These notes report only estimates from a machine-learned model of what the named methods would give, not calculations or measurements. Some random noise has been added.

For an extra Li atom between lattice sites in the first coordination shell of Cu at an interstitial site in 4H-SiC, the neutral binding energy (referenced to the two isolated neutral defects, positive if pairing is favoured) at the ML-estimated HSE06 level of theory is about 1.41 eV.
In the ML-estimated HSE06 description of the first-neighbour pair formed by Fe at a site normally held by Si and interstitial C in β-Si3N4, the pair binding energy (neutral charge states, negative if unbound) is 3.8 eV.
ML-estimated HSE06 puts the pair binding energy (energy of the isolated neutral defects minus that of the neutral pair) for a defect pair in InP with W at a site normally held by In next to a vacancy on the P sublattice at about -0.29 eV.
The ML-estimated HSE06 data give the defect binding energy (pair and separate parts all uncharged, positive means bound) for a defect pair in BN (P63/mmc) with S substituting for N next to Cr substituting for B as about 2.8 eV.
Here the pair binding energy (energy of the isolated neutral defects minus that of the neutral pair) for one Na atom in an interstitial position adjacent to Ru at a site normally held by Si in hafnon, HfSiO4 is given by ML-estimated HSE06 as 5.4 eV.
For reference, the ML-estimated HSE06 defect binding energy (pair and separate parts all uncharged, positive means bound) for Zn at an interstitial site next to P on the O sublattice in litharge-type SnO is 1.6 eV.
The ML-estimated HSE06 result for the binding energy (neutral pair relative to its separate neutral parts, positive if bound) of an extra Li atom between lattice sites and F substituting for O on neighbouring sites in α-Al2O3 is -0.3 eV.
Within the ML-estimated HSE06 approximation, the pair stabilization energy (energy saved by combining two neutral defects into a neutral complex) for Ba at a site normally held by C immediately neighbouring S on the C sublattice in diamond takes the value 2.31 eV.
Going by ML-estimated HSE06, the neutral-pair binding energy (positive when the pair is more stable than its separate neutral parts) for Ru substituting for Al and one Cu atom in an interstitial position side by side in Al2O3 (R-3c) should be about 1.71 eV.
ML-estimated HSE06 puts the pair binding strength (energy by which the neutral pair lies below its separate neutral constituents) for one Mn atom in an interstitial position trapped at the O vacancy in monoclinic ZrO2 at 1.5 eV.
